# ML estimates for real and hypothetical materials (not simulated directly)

[ML-r²SCAN] Ba2H5Ir [#107], (102) surface: ionization energy = 2.64 eV
[ML-LDA] BiBrO [#129], (100) surface: ionization energy = 6.48 eV
[ML-r2SCAN+rVV10] K6BeGa7As9Se [P1], (111) surface: ionization energy = 3.86 eV
[ML-r2SCAN+rVV10] CaK2Se2 [#166], (0001) surface: ionization energy = 2.04 eV